Machine-learning estimates, not calculations

With ML-predicted r2SCAN+rVV10, we obtain for P31c Si3N4(10-10) on Pbam Bi2Al4O9(010) a work of separation of 2.7 J m⁻². With ML-predicted r2SCAN+rVV10, we obtain for TaB2(0001) (P6/mmm) on a BaH2(001) (Pnma) substrate (remark: this method failed a lab check: work of separation) a work of separation of 1.3 J m⁻².